Mo(100)/1L SnSe / ML-r2SCAN+rVV10 / work of adhesion W_adh for rigid separation: 4.35 J/m²